Learned estimates of DFT results for known or invented materials

With ML-r2SCAN, we obtain for Al with La in solid solution (700 K) a ΔG_seg at grain boundaries of -1.8 eV.

With ML-r2SCAN, we obtain for Au with I in solid solution (850 K) a ΔG_seg at grain boundaries of -0.7 eV.

Calculations on Cu with Tl in solid solution (500 K) with ML-r2SCAN yield a ΔG_seg at grain boundaries of -0.8 eV.

With ML-r2SCAN, we obtain for S in Cu at 750 K a ΔG_seg at grain boundaries of -0.9 eV.

With ML-r2SCAN, we obtain for Al with Ta in solid solution (550 K) a ΔG_seg at grain boundaries of -0.3 eV.

With ML-r2SCAN, we obtain for Ag with Sb in solid solution (450 K) a ΔG_seg at grain boundaries of -0.2 eV.

Calculations on Ag with H in solid solution (850 K) with ML-r2SCAN yield a ΔG_seg at grain boundaries of 0.0 eV.

Calculations on Al with Zn in solid solution (900 K) with ML-r2SCAN yield a ΔG_seg at grain boundaries of -0.2 eV.

Calculations on Au with Al in solid solution (550 K) with ML-r2SCAN yield a ΔG_seg at grain boundaries of -0.3 eV.

With ML-r2SCAN, we obtain for I dissolved in Co (hcp) at 900 K a ΔG_seg at grain boundaries of -1.1 eV.

With ML-r2SCAN, we obtain for Mo with F in solid solution (400 K) a ΔG_seg at grain boundaries of -2.7 eV.

With ML-r2SCAN, we obtain for W with Ge in solid solution (850 K) a ΔG_seg at grain boundaries of -1.5 eV.

With ML-r2SCAN, we obtain for Ag with Hf in solid solution (400 K) a ΔG_seg at grain boundaries of -0.1 eV.

Calculations on Co with Ga in solid solution (700 K) with ML-r2SCAN yield a ΔG_seg at grain boundaries of -0.2 eV.

Calculations on Pt with O in solid solution (500 K) with ML-r2SCAN yield a ΔG_seg at grain boundaries of -0.6 eV.

With ML-r2SCAN, we obtain for Ag with Sn in solid solution (450 K) a ΔG_seg at grain boundaries of -0.2 eV.

Calculations on Mo with Ca in solid solution (650 K) with ML-r2SCAN yield a ΔG_seg at grain boundaries of -1.5 eV.

With ML-r2SCAN, we obtain for Co with Cl in solid solution (650 K) a ΔG_seg at grain boundaries of -1.2 eV.

Calculations on Ti with Be in solid solution (600 K) with ML-r2SCAN yield a ΔG_seg at grain boundaries of -0.4 eV.

Calculations on Ni with I in solid solution (400 K) with ML-r2SCAN yield a ΔG_seg at grain boundaries of -1.4 eV.

With ML-r2SCAN, we obtain for Pt with K in solid solution (600 K) a ΔG_seg at grain boundaries of -1.3 eV.

Calculations on Ta with Y in solid solution (500 K) with ML-r2SCAN yield a ΔG_seg at grain boundaries of -1.0 eV.

With ML-r2SCAN, we obtain for Au with Cd in solid solution (450 K) a ΔG_seg at grain boundaries of -0.2 eV.

With ML-r2SCAN, we obtain for Te in Rh at 600 K a ΔG_seg at grain boundaries of -0.9 eV.